Estimates for ideal, clean interfaces

Calculations on Pm-3m LaMg(111) on Fm-3m ZrO2(110) with surrogate r2SCAN+rVV10 (remark: this method failed a lab check: work of separation) yield a separation work of 1.8 J m-2. Calculations on tetragonal Mo5Ge3 (110) grown on tetragonal Mn2Au (001) with surrogate r2SCAN+rVV10 yield a separation work of 3.5 J m-2.